ML-HSE06+SOC predicts that In0.25Al0.4375Ga0.3125Sb/Al0.625Ga0.375As0.1875Sb0.8125 on GaAs(001) (remark: this method failed a lab check) has a VBO (In0.25Al0.4375Ga0.3125Sb relative to Al0.625Ga0.375As0.1875Sb0.8125) of 0.35 eV.
ML-r²SCAN predicts that a neutral hafnium-site vacancy (V_Hf) in hafnium disilicide (P6222) (at the Hf-rich extreme) has a ΔE_f of 4.16 eV.
ML-r²SCAN predicts that Ca3NbN3 (Cmcm) (at T = 300 K) has a phonon thermal conductivity of the isotopically pure crystal of 6.3 W m-1 K-1.
an ML model of the study of adsorption in HSE06+D4 (starting from r²SCAN's structures) gives the (10-12) face of TiVSe2 (P-3m1) an energy of adsorption of hydrogen from D4-corrected HSE06 of -0.12 eV.